Approximate values from a learned model for real and hypothetical materials.

## Sc3Al4InO12 (space group P-1)
ML-DFT (r2SCAN) results
G: 108 GPa

## LaPd2In (space group P6_3/mmc)
ML-DFT (r2SCAN) results
G: 30.3 GPa

## Sc4InC2Bi (space group P-6m2)
ML-DFT (r2SCAN) results
G: 59 GPa

## Ta2WMo3N2 (space group Pca21)
ML-DFT (r2SCAN) results
G: 161 GPa

## Y4Co2IrCu (space group R-3m)
ML-DFT (r2SCAN) results
G: 45.3 GPa

## La6GdY3O4 (space group P6_3)
ML-r2SCAN+rVV10 results
G: 28.7 GPa

## YbHg (space group Fm-3m)
ML-DFT (r2SCAN) results
G: 24.0 GPa

## CdPd16Pt12Rh8Pb2 (space group I4/mmm)
ML-DFT (r2SCAN) results
G: 68 GPa

## LaTlF6 (space group R-3m)
ML-DFT (r2SCAN) results
G: 28.7 GPa

## BaRh2O4 (space group Pnma)
ML-DFT (r2SCAN) results
G: 75 GPa

## ThGa4O8 (space group C2/c)
ML-DFT (r2SCAN) results
G: 57 GPa

## Gd6MoO12 (space group R-3)
ML-DFT (r2SCAN) results
G: 66 GPa

## PdPtGa4 (space group C2221)
ML-DFT (r2SCAN) results
G: 38.6 GPa

## HfMn4Cu6B2O21 (space group P2/c)
ML-r2SCAN+U results
G: 86 GPa

## Ba2Sc2Se5 (space group Cmc2_1)
ML-r2SCAN+D4 results
G: 22.5 GPa

## Sr5Ga4Fe3CuGe9 (space group P-6m2)
ML-DFT (r2SCAN) results
G: 39.3 GPa